Estimated by a model fitted to DFT

crystal, theory, remark, W_sep [J m⁻²]
Co(0001) bonded to WB(110), ML-predicted r2SCAN+rVV10, "this method has passed no lab check, and failed one on pairs that react", 4.27